Estimates for ideal, clean interfaces

## NbRh$_3$(111) with a Nb(111) overlayer
ML-predicted r2SCAN+rVV10 results
work of separation: 4.34 J/m²

## HfB$_2$(10-11) with a MoP$_2$(010) overlayer
ML-predicted r2SCAN+rVV10 results
work of separation: 2.12 J/m²

## Rh(100) with a FePt(100) overlayer
ML-predicted r2SCAN+rVV10 results
work of separation: 5.14 J/m²

## Li$_2$O(111) with a Nd(0001) overlayer
ML-predicted r2SCAN+rVV10 results
remark: this method failed a lab check: work of separation
work of separation: 0.54 J/m²

## MgAu(100) with a CuMnAs(100) overlayer
ML-predicted r2SCAN+rVV10 results
work of separation: 2 J/m²

## Mg(0001) with a TbMg(100) overlayer
ML-predicted r2SCAN+rVV10 results
work of separation: 1.64 J/m²

## Pnma PtGe(001) on Pm-3m ZrRu(100)
ML-predicted r2SCAN+rVV10 results
work of separation: 3.65 J/m²

## R-3m ScAlCO(01-12) on Pna21 ZnGeN2(100)
ML-predicted r2SCAN+rVV10 results
work of separation: 1.59 J/m²

## MnBi(10-10) with a Mn$_5$Ge$_3$(10-10) overlayer
ML-predicted r2SCAN+rVV10 results
work of separation: 1.47 J/m²

## Pm-3m Pd3Sn(100) on Pm-3m SrTl(110)
ML-predicted r2SCAN+rVV10 results
work of separation: 2.67 J/m²

## I4/mmm NbGa3(001) on I4/mcm W2B(101)
ML-predicted r2SCAN+rVV10 results
work of separation: 4.05 J/m²

## LuIr$_2$(111) with a Bi(01-15) overlayer
ML-predicted r2SCAN+rVV10 results
work of separation: 1.99 J/m²

## TaMoN(001) with a TiRe(100) overlayer
ML-predicted r2SCAN+rVV10 results
work of separation: 5.46 J/m²

## PbS(100) with a BaNbO$_3$(110) overlayer
ML-predicted r2SCAN+rVV10 results
remark: this method failed a lab check: work of separation
work of separation: 0.99 J/m²

## Cmc21 WP2(010) on P63/mmc Ti2GaC(0001)
ML-predicted r2SCAN+rVV10 results
work of separation: 3.83 J/m²

## BaCeO$_3$(001) with a Mo$_3$B$_2$(110) overlayer
ML-predicted r2SCAN+rVV10 results
remark: this method failed a lab check: work of separation
work of separation: 2.61 J/m²